Surrogate-model predictions

Calculations on the In_Ga-O_i pair in wurtzite GaN with ML-estimated HSE06 yield a complex binding energy, In_Ga(0) + O_i(+1) → In_Ga–O_i(+1) of -0.1 eV.
With ML-HSE06, we obtain for Ca on Al's site next to N on O's site in θ-Al2O3 a binding energy of the pair in charge state +2 of 2.56 eV.
With estimated r2SCAN, we obtain for N interstitial in charge state +5 in HfO2 (Pca21) (polar orthorhombic) a migration barrier of 1.11 eV.
Calculations on the nearest-neighbour configuration of Cu at an interstitial site and a single Mo atom replacing Ge in diamond-cubic Ge (Fd-3m) with ML-estimated HSE06 yield a binding energy (positive if they attract) (Mo_Ge(+1) + Cu_i(+1) → Mo_Ge–Cu_i(+2)) of 0 eV.
Calculations on Ti migration by the vacancy mechanism in GaSb (F-43m) (zinc-blende, on Ga's site, paired with a vacancy of Ga, charge +2) with estimated r2SCAN yield a long-range migration barrier of 1.63 eV.
Calculations on the nearest-neighbour pair of the Fe_i defect and the In_Si substitutional defect in β-Si3N4 with estimated HSE06 yield a pair binding energy (In_Si(-1) + Fe_i(+1) → In_Si–Fe_i(0)) of 0.86 eV.
With surrogate HSE06, we obtain for a nearest-neighbor pair of a Fe_i interstitial and an Al atom occupying a W site in 2H-WSe2 (P63/mmc) a neutral-state association energy of 2.8 eV.
Calculations on the complex formed by Sb on a lattice site and vanadium on a lattice site in diamond cubic Si with ML-HSE06 hybrid DFT (remark: shallow levels aren't counted) yield a transition level above valence band (+1/0) of 0.49 eV.
With ML-estimated HSE06, we obtain for the Nb_Si substitutional defect as a nearest neighbour of Ca occupying one Zr site in zircon, ZrSiO4 a binding energy, neutral complex from neutral partners of 4.15 eV.
Calculations on a H interstitial paired with interstitial K in β-Ga2O3 with ML-HSE06 (remark: shallow levels aren't counted) yield a transition level above valence band (+2/0) of 4.11 eV.
Calculations on the B_C-K_C complex in 4H-SiC (P63mc) with surrogate HSE06 yield a reaction energy gain for B_C(-1) + K_C(+2) → B_C–K_C(+1) of 1.45 eV.
With ML-estimated HSE06, we obtain for the B_Mg-Ni_i complex in MgO (Fm-3m) a binding energy of the complex formed via B_Mg(+1) + Ni_i(+3) → B_Mg–Ni_i(+4) of 0.3 eV.
With ML-r2SCAN, we obtain for Ag substituting Au and migrating via a Au vacancy in Au (fcc) an energy barrier for diffusion (excluding formation) of 0.84 eV.
Calculations on the Cu interstitial with the V_Si defect as its nearest neighbour in α-quartz SiO2 (P3221) with surrogate HSE06 yield an energy lowering upon pairing, v_Si(0) + Cu_i(+1) → v_Si–Cu_i(+1) of 2.71 eV.
Calculations on the F_O-O_N pair in sinoite (Si2N2O) with surrogate HSE06 (remark: shallow levels aren't counted) yield a transition level below conduction band (+2/0) of 3.92 eV.
With ML-predicted HSE06, we obtain for the first-neighbour pair formed by the V_Zr defect and the Ni_Zr substitutional defect in monoclinic ZrO2 (remark: shallow levels aren't counted) a thermodynamic charge transition level (0/-1) from the valence band of 1.58 eV.
With ML-predicted HSE06, we obtain for substitutional O on the As site as a nearest neighbour of a single Mn interstitial in zinc-blende AlAs (F-43m) (remark: shallow levels aren't counted) a +2/+1 transition level relative to the CBM (downward) of 1.55 eV.
Calculations on a complex of a P atom occupying a Si site and a Zn atom occupying a Si site in hafnon (HfSiO4) with surrogate HSE06 yield a binding energy evaluated at the conduction band's bottom of -2.16 eV.
With estimated HSE06, we obtain for a nearest-neighbor pair of interstitial Fe and Si in place of one C atom in C (Fd-3m) a binding energy (Fermi level at the conduction band's bottom) of 0.77 eV.
Calculations on N-site Mn with an adjacent N vacancy in rock-salt ZrN with ML-r2SCAN yield a long-range migration barrier of 3.67 eV.
Calculations on the interstitial Ni atom carrying total charge +2 in BAs (zinc-blende) with estimated r2SCAN yield an energy barrier for diffusion (excluding formation) of 1.76 eV.
Calculations on interstitial Mo atoms carrying total charge 0 in zinc-blende CdTe with estimated r2SCAN yield a rate-limiting migration barrier of 0.82 eV.
Calculations on a complex of a Hf atom occupying an In site and Li in place of one Ga atom in crystalline InGaZnO4, with Ga and Zn ordered in rows with estimated HSE06 (remark: shallow levels aren't counted) yield a 0/-1 charge-state transition energy above the VBM of 0.82 eV.
Calculations on a single B atom replacing Ga and the Y-on-Ga substitution on neighbouring sites in cubic GaAs with estimated HSE06 yield a stabilization energy of the pair in B_Ga(0) + Y_Ga(0) → B_Ga–Y_Ga(0) of 0.18 eV.